Predictions of a model fitted to DFT for known or invented materials (not simulated directly):

AlPoF(0 0 1) surface (Pmn21) by ML-r2SCAN+rVV10 => E_vac − E_VBM 5.9 eV
BeCN2 (Pbcm), O incorporated on the N sublattice by ML-HSE06 (remark: further charges may be stable) => transition level ε(0/-1) measured from the VBM 3.0 eV
CoMg2Ti3(AsO4)6 (P1) by ML-r2SCAN+U => compression modulus 106 GPa
YAl0.25In0.75O3–SrHfO3 heterointerface, pseudomorphic on La0.5Y0.5ScO3(001) by an ML model of a dielectric-dependent hybrid + SOC (remark: this method failed a lab check) => conduction band discontinuity ΔE_c (positive if higher in SrHfO3) 0.5 eV